SrVF5·2H2O in Imma | ML-r2SCAN+U | bulk modulus 52 GPa
F-43m AlSb(110)/F-43m CdSe(111)A stack | ML-r2SCAN+rVV10 (remark: this method failed a lab check) | work of separation 0.80 J/m²
Pb2Gd2O7 in Fd-3m, neutral Vac_Gd center, Gd-rich | ML-r2SCAN meta-GGA | formation energy 13.21 eV
MgTa6InSbIr in P31m, (11-20) surface | ML-r2SCAN meta-GGA | surface energy 1.91 J/m2
LiCr2CdF11 in Cc | ML-r2SCAN+U | hole mass 20.7 m_e
C2RuCo in I4/mmm | ML-r2SCAN meta-GGA | bulk modulus 313 GPa
GeWO4 in P21212, (101) face | ML-r2SCAN+U | ionization energy 6.47 eV
amorphous Sc66Si22Y12 oxide | an ML model of a learned potential | density 3.74 g/cm³